ML estimates for possibly hypothetical materials (not first-principles results)

We ran ML-r2SCAN+rVV10 on W0.83Y0.17Ox glass (remark: a learned potential made the glass) and found that its Young's modulus is 39.6 GPa.
We ran ML-r2SCAN on Sn0.69Co0.22Ta0.09 glass (remark: a learned potential made the glass; the modulus is about 15% above a fully relaxed glass's) and found that its Young's modulus is 59 GPa.
When amorphous Si67La33 oxynitride with 71% N is calculated with ML-r2SCAN+rVV10 (remark: a learned potential made the glass), the Young's modulus is 130 GPa.
When Sr0.7Si0.21O0.09 glass (density 2.332 g/cm³) is calculated with ML-r2SCAN+rVV10 (remark: a learned potential made the glass), the Young's modulus is 32.6 GPa.
We ran ML-r2SCAN+rVV10 on La0.78Mg0.22Ox glass (remark: a learned potential made the glass) and found that its Young's modulus is 81 GPa.
We ran ML-r2SCAN+rVV10 on zirconium lanthanum oxynitride glass (Zr0.58La0.42O1.51N0.187) (remark: a learned potential made the glass) and found that its Young's modulus is 106 GPa.
We ran ML-r2SCAN+rVV10 on SiH glass (atomic ratio Si:H = 54:46, density 2.218 g/cm³) (remark: a learned potential made the glass) and found that its Young's modulus is 89 GPa.
When amorphous Co45B19Al26Fe10 is calculated with ML-r2SCAN (remark: a learned potential made the glass; the modulus is about 15% above a fully relaxed glass's), the Young's modulus is 176 GPa.
We ran ML-r2SCAN+rVV10 on amorphous Se49In26Ga25 oxide (remark: a learned potential made the glass) and found that its Young's modulus is 57 GPa.
We ran ML-r2SCAN+rVV10 on Al0.46Se0.34Te0.2 glass (remark: a learned potential made the glass) and found that its Young's modulus is 39.3 GPa.
We ran ML-r2SCAN+rVV10 on Ge0.46Si0.32Al0.22Ox glass (remark: a learned potential made the glass) and found that its Young's modulus is 60 GPa.
When Bi0.46Ta0.43Ti0.11Ox glass is calculated with ML-r2SCAN+rVV10 (remark: a learned potential made the glass), the Young's modulus is 70 GPa.
When phosphorus pentoxide glass is calculated with ML-r2SCAN+rVV10 (remark: a learned potential made the glass), the Young's modulus is 55 GPa.
When Lu0.37Ti0.35Al0.28Ox glass is calculated with ML-r2SCAN+rVV10 (remark: a learned potential made the glass), the Young's modulus is 125 GPa.
When Hf0.8Si0.16La0.04Ox glass is calculated with ML-r2SCAN+rVV10 (remark: a learned potential made the glass), the Young's modulus is 131 GPa.
When Zn0.46Si0.44Sn0.05Al0.05Ox glass is calculated with ML-r2SCAN+rVV10 (remark: a learned potential made the glass), the Young's modulus is 80 GPa.